ML estimates for materials that may not exist:

[ML-r²SCAN+rVV10] 2L-FeIn2S4 (remark: this method failed a lab check): work of separation = 0.318 J/m²
[ML-r²SCAN+D3] amorphous As16Ge9Se60Te15 (remark: a learned potential made the glass): estimated gap without tail states = 1.50 eV
[ML-r²SCAN+rVV10] Fm-3m NaCl(100) on P-3m1 BaMg2As2(0001) (remark: this method failed a lab check): work of separation = 0.45 J/m²
[ML-r2SCAN] tetragonal GaInPt2Sr in P4/nmm, #129: formation energy = -0.87 eV/atom
[ML-r²SCAN+U] cubic URbO3 in Pm-3m, #221: mean electron effective mass = 2.14 m_e
[ML-DD-r²SCANH with spin-orbit coupling] tetragonal ordered Ba0.25Sr0.75TiO3 in P4/mmm, #123: estimated band gap = 3.68 eV
[ML-r²SCAN+U] hexagonal Mn2Y2O5 in P-6m2, #187: hole mass = 3.09 m_e
[ML-r²SCAN with HSE06's shift] glassy tantalum germanium oxide (Ta0.55Ge0.45O2.275) (remark: a learned potential made the glass; this method failed a lab check): estimated Tauc gap = 4.97 eV
[ML-r²SCAN+rVV10] glassy silicon aluminum phosphorus oxide (Si0.54Al0.32P0.14O1.91) (remark: a learned potential made the glass): formation energy = -2.93 eV/atom
[ML-r²SCAN+rVV10] glassy H-Cu-Si-P (26 at.% Cu, 22 at.% Si and 17 at.% P, balance H, ρ = 2.001 g/cm³) (remark: a learned potential made the glass): Young's modulus = 63 GPa
[ML-r2SCAN] Te3Sn in Pnma, Te and Sn on each other's sites, charge: 0: energy to exchange two nearby atoms = 0.72 eV
[ML-r²SCAN+rVV10 with HSE06 band edges] cubic BaZrO3 (100) deposited on cubic SrN2O6 (100): valence offset (film less substrate) = 2.29 eV